Estimated by a model fitted to DFT

estimated HSE06 predicts that In on the C site paired with a C vacancy in the -2 charge state in SiC (4H) has a migration barrier of 4.92 eV.

ML-r2SCAN predicts that interstitial Co atoms, q = +1 in ZrO2 in P21/c (monoclinic) has an energy barrier for diffusion (excluding formation) of 2.93 eV.

ML-estimated r2SCAN gives Pt on interstitial sites in charge state +4 in Al2O3 in R-3c (corundum) a rate-limiting migration barrier of 4.17 eV.

estimated HSE06 gives Ga-site Sn with an adjacent Ga vacancy in the 0 charge state in GaSb in F-43m (zinc-blende) a migration enthalpy of 1.73 eV.

surrogate r2SCAN predicts that vacancy-mediated Sb diffusion in Ge in Fd-3m (diamond-cubic, on Ge's site, paired with a vacancy of Ge, charge +2) has a migration barrier of 1.27 eV.

ML-r2SCAN predicts that Al_N–V_N pair in ZrN in Fm-3m (rock-salt) has a migration energy of 4.46 eV.

ML-r2SCAN gives interstitial Fe in charge state +3 in SiO2 (α-quartz) a migration barrier of 0.25 eV.

ML-HSE06 predicts that mobile interstitial Ge in the +4 charge state in MgO (rock-salt) has a long-range migration barrier of 2.11 eV.

ML-estimated r2SCAN gives gallium migration by the interstitial mechanism in CaF2 in Fm-3m (fluorite-type, charge +1) a migration barrier of 1.17 eV.

surrogate HSE06 predicts that Se interstitial with charge 0 in CdTe in F-43m (zinc-blende) has a hopping barrier for long-range diffusion of 0.71 eV.

surrogate r2SCAN predicts that gallium migration by the vacancy mechanism in C in Fd-3m (diamond-cubic, on C's site, paired with a vacancy of C, charge 0) has a migration energy of 8.14 eV.

estimated r2SCAN predicts that W_Zn with a neighbouring V_Zn, q = -2 in ZnS in F-43m (zinc-blende) has an activation energy for migration of 1.69 eV.

surrogate r2SCAN gives Ti migration by the vacancy mechanism in CoSi2 in Fm-3m (fluorite-type, on Si's site, paired with a vacancy of Si) a hopping barrier for long-range diffusion of 2.14 eV.

estimated r2SCAN gives the +6 state of W(i) in InP (zinc-blende) a rate-limiting migration barrier of 2.6 eV.

ML-HSE06 predicts that the Co interstitial [+1] in LiTaO3 (rhombohedral) has a migration energy of 1.23 eV.

estimated r2SCAN gives Zn_Si–V_Si pair in TiSi2 in Fddd (C54) a diffusion barrier of 1.07 eV.

ML-r2SCAN predicts that interstitial Mo atoms in charge state +4 in TiO2 in P42/mnm (rutile) has a migration barrier of 1.52 eV.

estimated r2SCAN gives interstitially diffusing Ni, q = +1 in bixbyite In2O3 a migration barrier of 0.66 eV.

ML-estimated r2SCAN predicts that interstitial Ti diffusion in YOF in R-3m (rhombohedral, charge 0) has a long-range migration barrier of 1.66 eV.

ML-estimated r2SCAN predicts that Li_La + V_La complex with charge -5 in hexagonal La2O3 has an energy barrier for diffusion (excluding formation) of 1.16 eV.

ML-predicted r2SCAN gives Al substituting N and migrating via a N vacancy in WC-type TaN a migration barrier of 5.03 eV.

estimated HSE06 gives the -1 state of the interstitial Br atom in SnO2 in P42/mnm (rutile) a migration barrier of 0.42 eV.

surrogate r2SCAN predicts that interstitial P atoms carrying total charge +3 in GeO2 (α-quartz) has a long-range migration barrier of 1.59 eV.

ML-r2SCAN predicts that As migration by the vacancy mechanism in Ga2O3 in C2/m (β-phase, on O's site, paired with a vacancy of O, charge -1) has a migration barrier of 3.68 eV.

ML-r2SCAN predicts that Ge_i(0) in ZnTe (zinc-blende) has a migration barrier of 0.58 eV.

ML-predicted r2SCAN gives Fe(i) in the +2 charge state in Cu2O (cuprite) an energy barrier for diffusion (excluding formation) of 0.6 eV.

ML-r2SCAN gives N atom at an interstitial site [+1] in SnO (tetragonal) an activation energy for migration of 1.23 eV.

surrogate r2SCAN predicts that mobile interstitial Pt with charge 0 in zircon, ZrSiO4 has a hopping barrier for long-range diffusion of 0.62 eV.

ML-estimated r2SCAN predicts that interstitial Sn diffusion in ZnSe in F-43m (zinc-blende, charge +2) has a migration enthalpy of 0.99 eV.

estimated r2SCAN predicts that Pd_N + V_N complex in TiN (rock-salt) has a migration barrier of 3.51 eV.

ML-estimated r2SCAN predicts that Ru_int carrying total charge +4 in HfO2 (polar orthorhombic) has a hopping barrier for long-range diffusion of 3.08 eV.

ML-r2SCAN predicts that Ga migration by the vacancy mechanism in Si in Fd-3m (diamond-cubic, on Si's site, paired with a vacancy of Si, charge +1) has an energy barrier for diffusion (excluding formation) of 1.38 eV.